# A fitted model's guesses (not first-principles results)

ML-r2SCAN meta-GGA run on Y2Zn5Si (Cmcm, No. 63) finished: estimated band gap = 0.00 eV
ML-r2SCAN+rVV10 run on KLaTiTe4 (P21/m, No. 11) finished: mean electron mass = 1.62 m_e
ML-HSE06 hybrid DFT run on CsRbI2Br4 (R-3m, No. 166) finished: electronic permittivity = 3.72
ML-r2SCAN meta-GGA run on Cu3Zn2Ga (P6/mmm, No. 191) finished: estimated band gap = 0.00 eV
ML-r2SCAN meta-GGA run on Y2Al2SnGe6Ru4 (Pmmn, No. 59) finished: phonon-limited resistivity at 300 K = 55 μΩ cm
ML-HSE06 hybrid DFT run on SrHgSiS4 (Ama2, No. 40) finished: electronic permittivity = 5.07
ML-r2SCAN with HSE06 band edges run on Lu2Si2O7 (C2/m), F on O's site (remark: further charges may be stable) finished: transition level above valence band (+1/0) = 5.41 eV
ML-r2SCAN meta-GGA run on AgZrO3 (P-1, No. 2), (110) facet finished: surface energy = 0.88 J/m2
ML-r2SCAN+rVV10 run on BaMg5As4 (P-3m1, No. 164), (10-12) facet finished: ionization energy = 3.88 eV
ML-r2SCAN meta-GGA run on Y7In3 (P63mc) finished: phonon-limited resistivity at 300 K = 181 μΩ cm
ML-r2SCAN meta-GGA run on Ga2SbAsSe2 (Pbam, No. 55) finished: mean lattice thermal conductivity with one isotope of each element at 300 K by the Boltzmann equation in r2SCAN = 6.4 W/(m K)
ML-r2SCAN meta-GGA run on Li2ZrF6 (P42/mnm, No. 136), (101) facet, from the bulk band edges finished: ionization energy = 9.73 eV